Surrogate-model predictions

{"compound": "face-centered cubic Au (110)/tetragonal Cu2ZnSiTe4 (110)", "method": "ML-predicted r2SCAN+rVV10", "remark": "this method failed a lab check: work of separation", "work of separation [J m⁻²]": 1.1}
{"compound": "Td-TaIrTe4 (001)/hexagonal Sr (0001)", "method": "ML-predicted r2SCAN+rVV10", "work of separation [J m⁻²]": 1.22}
{"compound": "cubic FeCo (110)/L12 TmIn3 (110)", "method": "ML-predicted r2SCAN+rVV10", "work of separation [J m⁻²]": 2.63}
{"compound": "P63/mmc Re(0001) on R-3m Sr3V2O8(0001)", "method": "ML-predicted r2SCAN+rVV10", "remark": "this method failed a lab check: work of separation", "work of separation [J m⁻²]": 0.95}
{"compound": "monoclinic NbAs2 (001)/B1 NdTe (100)", "method": "ML-predicted r2SCAN+rVV10", "work of separation [J m⁻²]": 2}
{"compound": "wurtzite CuI (10-10)/orthorhombic Cu2ZnSiS4 (010)", "method": "ML-predicted r2SCAN+rVV10", "work of separation [J m⁻²]": 0.25}
{"compound": "cubic LuPd (110)/cubic SrHg (110)", "method": "ML-predicted r2SCAN+rVV10", "work of separation [J m⁻²]": 1.62}
{"compound": "tetragonal CoGa3 (100)/monoclinic ZrTe3 (001)", "method": "ML-predicted r2SCAN+rVV10", "work of separation [J m⁻²]": 0.88}
{"compound": "cubic Ca (110)/hexagonal Hf5Ge3 (10-10)", "method": "ML-predicted r2SCAN+rVV10", "work of separation [J m⁻²]": 1.82}
{"compound": "tetragonal Ti4O5 (101)/rhombohedral Sb2Te3 (0001)", "method": "ML-predicted r2SCAN+rVV10", "remark": "this method failed a lab check: work of separation", "work of separation [J m⁻²]": 2.16}
{"compound": "tetragonal AlGaAs2 (100) [zincblende (110)]/orthorhombic LaOS (111)", "method": "ML-predicted r2SCAN+rVV10", "work of separation [J m⁻²]": 0.51}
{"compound": "orthorhombic ScSi (010)/tetragonal Ta2Si (211)", "method": "ML-predicted r2SCAN+rVV10", "work of separation [J m⁻²]": 3}
{"compound": "TiSi2 (001) [Fddd]/hexagonal Ti2GaC (0001)", "method": "ML-predicted r2SCAN+rVV10", "work of separation [J m⁻²]": 4.32}
{"compound": "face-centered cubic Pt (111)/trigonal Ni2In3 (0001)", "method": "ML-predicted r2SCAN+rVV10", "work of separation [J m⁻²]": 3.22}
{"compound": "P6/mmm YB2(11-20) on Fm-3m SrCl2(110)", "method": "ML-predicted r2SCAN+rVV10", "remark": "this method failed a lab check: work of separation", "work of separation [J m⁻²]": 0.8}
{"compound": "tetragonal TiAl3 (112)/tetragonal TiAl (101)", "method": "ML-predicted r2SCAN+rVV10", "work of separation [J m⁻²]": 3.9}
{"compound": "I-42d AgGaTe2(101) on Fm-3m Ar(111)", "method": "ML-predicted r2SCAN+rVV10", "work of separation [J m⁻²]": 0.14}
{"compound": "hexagonal Nb3Se4 (11-20)/tetragonal Nb4N5 (100)", "method": "ML-predicted r2SCAN+rVV10", "work of separation [J m⁻²]": 1.21}
{"compound": "rhombohedral AgScO2 (01-12)/rhombohedral BaTiF6 (10-10)", "method": "ML-predicted r2SCAN+rVV10", "work of separation [J m⁻²]": 0.67}
{"compound": "orthorhombic HfSi (001)/face-centered cubic Al (100)", "method": "ML-predicted r2SCAN+rVV10", "work of separation [J m⁻²]": 2.23}
{"compound": "orthorhombic PtGe2 (010)/tetragonal LaOF (100)", "method": "ML-predicted r2SCAN+rVV10", "remark": "this method failed a lab check: work of separation", "work of separation [J m⁻²]": 1.18}
{"compound": "Y (0001)/Ti-terminated Ti2SC (0001) (211 MAX type) stack", "method": "ML-predicted r2SCAN+rVV10", "remark": "this method has passed no lab check, and failed one on pairs that react", "work of separation [J m⁻²]": 2.91}
{"compound": "tetragonal MoSi2 (001)/hexagonal MoSe2 (0001)", "method": "ML-predicted r2SCAN+rVV10", "remark": "this method failed a lab check: work of separation", "work of separation [J m⁻²]": 0.55}
{"compound": "Pm-3m TmMg(110) on P63/mmc WB2(10-12)", "method": "ML-predicted r2SCAN+rVV10", "work of separation [J m⁻²]": 3.4}
{"compound": "tetragonal NbTe4 (100)/tetragonal CuAlSe2 (110)", "method": "ML-predicted r2SCAN+rVV10", "remark": "this method failed a lab check: work of separation", "work of separation [J m⁻²]": 0.34}
{"compound": "Pm-3m VIr3(110) on P63/mmc Co(10-10)", "method": "ML-predicted r2SCAN+rVV10", "work of separation [J m⁻²]": 4.29}
{"compound": "La (111)/BaO (110) (rock salt type) stack", "method": "ML-predicted r2SCAN+rVV10", "remark": "this method failed a lab check: a work of adhesion's change between two substrates", "work of separation [J m⁻²]": 1.51}
{"compound": "Cu3Au (111)/C (110) (diamond structure) stack", "method": "ML-predicted r2SCAN+rVV10", "remark": "this method failed its lab check", "work of separation [J m⁻²]": 2.67}
{"compound": "tetragonal Ca4As2O (001)/cubic LiCl (100)", "method": "ML-predicted r2SCAN+rVV10", "work of separation [J m⁻²]": 0.4}
{"compound": "Li (110)/Ni2Si (210) (Co2Si type) stack", "method": "ML-predicted r2SCAN+rVV10", "remark": "this method has passed no lab check, and failed one on pairs that react", "work of separation [J m⁻²]": 2.35}
{"compound": "TaN (10-11) [P-62m]/orthorhombic Bi2TeO6 (010)", "method": "ML-predicted r2SCAN+rVV10", "remark": "this method failed a lab check: work of separation", "work of separation [J m⁻²]": 3.75}
{"compound": "hexagonal Co (10-10)/hexagonal AlB2 (10-11)", "method": "ML-predicted r2SCAN+rVV10", "work of separation [J m⁻²]": 4.24}